ML estimates for real and hypothetical materials (not first-principles results).

We ran ML-r²SCAN on Mg2OS [I-42d, no. 122] and found that its highest e31,f under substrate clamping is 0.60 C/m². We ran ML-r²SCAN on K2Hf(PO4)2 [P3m1] and found that its highest e31,f under substrate clamping is 0.36 C/m². We ran ML-r²SCAN on GaCd2NaS4 [I-42m, no. 121] and found that its highest e31,f under substrate clamping is 0.44 C/m². When K2Te11Mo3Pt [Cmc21, no. 36] is calculated with ML-r²SCAN, the highest e31,f under substrate clamping is 0.357 C/m². We ran ML-r²SCAN on Ag6In2GdB3O12 [R32, no. 155] and found that its highest e31,f under substrate clamping is 0.208 C/m². We ran ML-r²SCAN on Zn2OSe [Cmc21, no. 36] and found that its highest e31,f under substrate clamping is 0.61 C/m². We ran ML-r²SCAN on AlCd2AgS4 [I-42m, no. 121] and found that its highest e31,f under substrate clamping is 0.37 C/m². When Ga2HgAgTe2Se2 [C2, no. 5] is calculated with ML-r²SCAN+rVV10 and r²SCAN, the highest e31,f under substrate clamping is 0.250 C/m². We ran ML-r²SCAN+rVV10 and r²SCAN on In2Zn5Te8 [P2, no. 3] and found that its highest e31,f under substrate clamping is 0.050 C/m². When Sr3Te4 [Fdd2, no. 43] is calculated with ML-r²SCAN+rVV10 and r²SCAN, the highest e31,f under substrate clamping is 0.182 C/m². We ran ML-r²SCAN+U and HSE06 on CrPtAgF6 [P312, no. 149] and found that its highest e31,f under substrate clamping is 0.142 C/m². We ran ML-r²SCAN+rVV10 and r²SCAN on Sn15GeO17 [Pmm2, no. 25] and found that its highest e31,f under substrate clamping is 0.321 C/m². When BaBePO4F [Cc, no. 9] is calculated with ML-r²SCAN, the highest e31,f under substrate clamping is 0.301 C/m². When CdGaAlTe4 [I-4] is calculated with ML-r²SCAN+rVV10 and r²SCAN, the highest e31,f under substrate clamping is 0.116 C/m². We ran ML-r²SCAN on V2ZrO4 [P3121, no. 152] and found that its highest e31,f under substrate clamping is 0.36 C/m². When BeBaAs13H13 [P21, no. 4] is calculated with ML-r²SCAN, the highest e31,f under substrate clamping is 0.116 C/m². When CaCoSi2O7 [C2] is calculated with ML-r²SCAN+U and HSE06, the highest e31,f under substrate clamping is 1.43 C/m². When MnIrTeO6 [P21212] is calculated with ML-r²SCAN+U+rVV10 and HSE06, the highest e31,f under substrate clamping is 0.277 C/m². When CdAg2GeS4 [Pna21, no. 33] is calculated with ML-r²SCAN, the highest e31,f under substrate clamping is 0.45 C/m². When Bi5Y3O12 [I-43m, no. 217] is calculated with ML-r²SCAN, the highest e31,f under substrate clamping is 0.282 C/m². When Os4GeSi7 [Cc, no. 9] is calculated with ML-r²SCAN, the highest e31,f under substrate clamping is 0.54 C/m². When barium platinate (BaPtO3) [R3c, no. 161] is calculated with ML-r²SCAN, the highest e31,f under substrate clamping is 1.23 C/m². We ran ML-r²SCAN on MnRbIO6 [P312, no. 149] and found that its highest e31,f under substrate clamping is 0.139 C/m². When SnAu2MgO6 [R3, no. 146] is calculated with ML-r²SCAN, the highest e31,f under substrate clamping is 0.352 C/m².